Estimates, from a fitted model

compound | ML-estimated band gap energy [electron volts]
Sc$_2$BaTe$_4$ is 0.99
Ge$_{0.86}$Cu$_2$ZnSn$_{0.14}$S$_4$ is 2.02
Ba$_{0.8}$Eu$_{0.2}$Ga$_2$Te$_4$ is 1.24
YSr$_2$PO$_6$ is 6.11
Ga$_2$Li$_2$GeSe$_6$ is 2.61
ScAs$_2$H$_7$CNO$_8$ is 4.85
Na$_2$Sr$_{2.3}$Zn$_{0.7}$Se$_4$ is 2.97
Dy$_2$Mo$_3$Na$_2$S$_{1.89}$I$_{0.11}$O$_{17}$ is 3.50